Task: estimate the ML-DFT (r2SCAN) result for Sc2CrGa4Cu4Ni5 (Cm).
Answer: bulk modulus divided by modulus of rigidity 2.52

Q: What does ML-DFT (r2SCAN) give for Cu₃CoY₄ (#6)?
A: The bulk modulus divided by modulus of rigidity is 2.90.

Task: estimate the ML-DFT (r2SCAN) result for Lu₂EuS₄ (#62).
Answer: bulk modulus divided by modulus of rigidity 1.70

Q: What does ML-r2SCAN+rVV10 give for NdK₂P₂S₇ (#14)?
A: The bulk modulus divided by modulus of rigidity is 2.06.

Task: estimate the ML-DFT (r2SCAN) result for Al₃CrLa₃Ge₂ (#189).
Answer: bulk modulus divided by modulus of rigidity 1.46

Q: What does ML-DFT (r2SCAN) give for CoY₈Se₄S₃ (#166)?
A: The bulk modulus divided by modulus of rigidity is 1.58.

Q: What does ML-DFT (r2SCAN) give for Nb4MgAl3 (P4/mmm)?
A: The bulk modulus divided by modulus of rigidity is 2.53.

Q: What does ML-DFT (r2SCAN) give for InIrBa (#14)?
A: The bulk modulus divided by modulus of rigidity is 2.71.

Task: estimate the ML-DFT (r2SCAN) result for RuMoZr₂ (#225).
Answer: bulk modulus divided by modulus of rigidity 2.73

Q: What does ML-DFT (r2SCAN) give for Mg₅Sc₂Y (#139)?
A: The bulk modulus divided by modulus of rigidity is 1.65.

Q: What does ML-DFT (r2SCAN) give for GaHfIrBa (#160)?
A: The bulk modulus divided by modulus of rigidity is 3.16.

Q: What does ML-r2SCAN+U give for AgCr₂Mn₃Cs₆F₁₈ (#139)?
A: The bulk modulus divided by modulus of rigidity is 2.42.